Surrogate-model predictions

orthorhombic Nb<sub>2</sub>C(201) with a trigonal Ta<sub>2</sub>C(10-10) overlayer
functional: ML-estimated r²SCAN+rVV10
work of separation per unit area: 6.22 J m-2

P63/mmc Ti(0001) on P21/m ZrTe3(001)
functional: ML-estimated r²SCAN+rVV10
work of separation per unit area: 2.2 J m-2